monoclinic Na₂BaTi₂Ge₄O₁₄ [P2₁, #4]; ML-r2SCAN shifted to the HSE06 gap; refractive index n in the crystallographic c direction at λ = 589 nm: 1.9
tetragonal CoSbO₄ [I4₁md, #109]; ML-r2SCAN shifted to the HSE06 gap; direct absorption coefficient at 589 nm: 0 per μm
C5F3CuN5O2 [C2/c]; ML-r2SCAN+rVV10; energy separation to the next conduction band of the same spin: 0.0 eV
rhombohedral Hf₃Ta₃Cr₈Ga₄Sn₃ [R-3m, #166]; ML-r2SCAN; Debye temperature TD: 347 K